Estimates from a network trained on simulations (not simulated directly).

amorphous S61P28W11 oxide | ML-r2SCAN+rVV10 (remark: a learned potential made the glass) | density: 3.3 g/cm³
tetragonal Co-Pd-Al compound CoPd2Al3 [P4/mmm, no. 123] | ML-r²SCAN | electron-phonon resistivity at 300 K: 8 μΩ-cm
Zr4W2Ga3C3 [P4mm] | ML-r²SCAN | estimated band gap Eg: 0.0 eV
rhombohedral nickel aluminum nitride Ni9Al3N [R-3m, no. 166] | ML-r²SCAN | intraband plasma frequency: 2.5 eV
VIr3 on Si(111), with segregated Ba | ML-r2SCAN with HSE06 band edges (remark: this method failed a lab check) | barrier height ΦBn: 0.6 eV
tetragonal hafnium tin silicide Hf4SnSi [P4/mcc, no. 124] | ML-r²SCAN | formation energy from the elements: -0.6 eV per atom
amorphous Si–Al–Y–O (20.1 at.% Si, 11.9 at.% Al, 4 at.% Y and 64 at.% O) | ML-r²SCAN (remark: a learned potential made the glass) | estimated electronic gap counting tail states: 4.6 eV
monoclinic palladium manganese antimonide PdMnSb4 [P2/m, no. 10], (110) surface plane | ML-r²SCAN | S adsorption energy (r2SCAN): -0.3 eV
hexagonal K3Bi(10-11) on a trigonal CaCd2As2(10-11) substrate | ML-r2SCAN+rVV10 (remark: this method failed a lab check) | work of separation: 0.6 J/m^2
rhombohedral Ti-Zr-Fe compound Ti3ZrFe8 [R3m, no. 160] | ML-r²SCAN | formation energy from the elements: -0.2 eV per atom
rhombohedral Cu2FeAlRh2O7 [R3m, no. 160] | ML-r²SCAN | formation energy from the elements: -1.4 eV per atom
triclinic Ca(VO)2(PO4)2·4H2O [P1, no. 1] | ML-r2SCAN+U | shear modulus μ: 37 GPa
amorphous LaMg (atomic ratio La:Mg = 57:43) | ML-r²SCAN (remark: a learned potential made the glass; the modulus is about 15% above a fully relaxed glass's) | E: 31 GPa
rhombohedral Ba3SrZn2W2O12 [R3m, no. 160], aluminum substituting for zinc, in the growth limit that most favours this defect | ML-r2SCAN with HSE06 band edges (remark: further charges may be stable) | defect formation energy at mid-gap: -1.0 eV
tetragonal Ta5Ge3(101) deposited on triclinic HfZrO4(110) [baddeleyite (110)] | ML-r2SCAN+rVV10 with HSE06 band edges (remark: this method failed a lab check) | barrier height ΦBn: 1.3 eV
tetragonal bismuth gallium vanadium oxide Bi15GaV16O64 [I-4m2, no. 119], oxygen vacancy defect | ML-DD-RSH-CAM (remark: further charges may be stable) | acceptor ionization energy (−/0): 4.2 eV
monoclinic Y-Sc-Ga-Ir compound Y3Sc2Ga7Ir8 [Cm, no. 8] | ML-r²SCAN | shear modulus μ: 52 GPa
tetragonal copper tantalum germanide Cu2TaGe [P4/mmm, no. 123], (113) surface plane | ML-r²SCAN | E_surf: 1.8 J/m^2
orthorhombic rubidium palladium selenide Rb2PdSe2 [Cmc21, no. 36] | ML-r²SCAN | r2SCAN high-frequency relative permittivity: 5.8
monoclinic Ca12Mg4ZnCu2Ag6 [P21/c, no. 14] | ML-r²SCAN | estimated band gap Eg: 0.0 eV
triclinic C5H6N2O4 [P-1, no. 2] | ML-r²SCAN (remark: without LO-TO splitting) | top zone-centre optical mode: 3406 cm⁻¹
orthorhombic Y-Zr-Zn-In compound Y6ZrZn6In3 [Cmmm, no. 65], In_Y–Y_In double antisite, charge: 0 | ML-r²SCAN | defect formation energy E_form of a closely spaced antisite pair: 1.3 eV
Cmcm InI(010) on P4/mbm KAlF4(001) | ML-r2SCAN+rVV10 (remark: this method failed a lab check) | work of separation: 0.2 J/m^2
amorphous Sc0.7Si0.3O1.65 on SiGe3 | ML-r2SCAN with hybrid band edges (remark: a learned potential made the glass; this method failed a lab check) | conduction-edge offset (Sc0.7Si0.3O1.65 relative to SiGe3): 2.8 eV